Estimated by a model fitted to DFT

surrogate r²SCAN+rVV10 predicts that Na<sub>2</sub>PtO<sub>2</sub> (010) deposited on SnTe (100) has a work of separation of 0.71 J m-2.
surrogate r²SCAN+rVV10 predicts that the Ti (0001)/Si-ended Ti<sub>3</sub>SiC<sub>2</sub> (0001) (312 MAX type) interface (remark: this method has passed no lab check, and failed one on pairs that react) has a work of separation of 4.74 J m-2.
surrogate r²SCAN+rVV10 gives Pb (100) deposited on Fe (100) a work of separation of 2.16 J m-2.
surrogate r²SCAN+rVV10 gives Mg (10-10) deposited on WSi<sub>2</sub> (101) a work of separation of 2.03 J m-2.
surrogate r²SCAN+rVV10 predicts that Hf (10-11) deposited on AgAlTe<sub>2</sub> (103) (remark: this method failed a lab check: work of separation) has a work of separation of 2.33 J m-2.
surrogate r²SCAN+rVV10 predicts that P42/mnm TaO2(110) on Pm-3m TmAu(100) has a work of separation of 2.86 J m-2.
surrogate r²SCAN+rVV10 predicts that AlB2-type YSi<sub>2</sub> (11-20) deposited on Ag<sub>2</sub>BaSnS<sub>4</sub> (100) (remark: this method failed a lab check: work of separation) has a work of separation of 0.99 J m-2.
surrogate r²SCAN+rVV10 gives I4/mmm In(110) on Pnma SrHfO3(010) (remark: this method failed a lab check: work of separation) a work of separation of 0.7 J m-2.
surrogate r²SCAN+rVV10 gives FeNi (001) deposited on Mg<sub>2</sub>Si (110) (remark: this method failed a lab check: work of separation) a work of separation of 2.75 J m-2.
surrogate r²SCAN+rVV10 gives P63/mmc Lu(10-11) on P6422 TaSi2(0001) a work of separation of 3.32 J m-2.
surrogate r²SCAN+rVV10 predicts that P4/mmm TiAl(110) on R-3m NaInSe2(11-20) (remark: this method failed a lab check: work of separation) has a work of separation of 1.65 J m-2.
surrogate r²SCAN+rVV10 gives P6/mmm TaB2(10-11) on P-3m1 CaMg2Bi2(0001) (remark: this method failed a lab check: work of separation) a work of separation of 1.32 J m-2.
surrogate r²SCAN+rVV10 predicts that Ba<sub>3</sub>In<sub>2</sub>O<sub>6</sub> (001) deposited on ZnIn<sub>2</sub>Te<sub>4</sub> (100) has a work of separation of 0.37 J m-2.
surrogate r²SCAN+rVV10 predicts that W<sub>2</sub>B (001) deposited on ThRh<sub>3</sub> (100) has a work of separation of 6.63 J m-2.
surrogate r²SCAN+rVV10 predicts that Fd-3m LaNi2(111) on P-3m1 BaMg2P2(0001) (remark: this method failed a lab check: work of separation) has a work of separation of 1.27 J m-2.
surrogate r²SCAN+rVV10 predicts that Al (111) deposited on BaAg<sub>2</sub> (011) has a work of separation of 1.33 J m-2.